Machine-learning estimates for possibly hypothetical materials

Cr3GeTe3P2S9 [Aea2] was studied in ML-DFT (r2SCAN), where its mean electron effective mass equals 1.42 m_e.
Within ML-DFT (r2SCAN), Y16Al15CrO48 [P-1] is found to have a mean electron effective mass of 10.8 m_e.
Ga15AlN16 [Im-3m] was studied in ML-DFT (r2SCAN), where its mean electron effective mass equals 0.196 m_e.
Within ML-r2SCAN+rVV10, C10H9O3 [P21] is found to have a mean electron effective mass of 6.9 m_e.
Within ML-DFT (r2SCAN), Ba2AgTeO6 [I4/m] is found to have a mean electron effective mass of 2.9 m_e.
Within ML-r2SCAN+rVV10, C10H12N2 [Cc] is found to have a mean electron effective mass of 3.7 m_e.
Cs2PbBrCl3 [I4mm] was studied in ML-r2SCAN+rVV10, where its mean electron effective mass equals 0.42 m_e.
Sr3P4 [Fdd2] was studied in ML-r2SCAN+rVV10, where its mean electron effective mass equals 0.69 m_e.
Within ML-r2SCAN+rVV10, BaIn2As2 [P21/m] is found to have a mean electron effective mass of 0.205 m_e.
Dy2SiO5 [Pnma] was studied in ML-DFT (r2SCAN), where its mean electron effective mass equals 0.67 m_e.
Within ML-r2SCAN+rVV10, C12H7CeN2O7 [Cc] is found to have a mean electron effective mass of 6.3 m_e.
Within ML-r2SCAN+U, CoMn5O12 [P4/nbm] is found to have a mean electron effective mass of 2.04 m_e.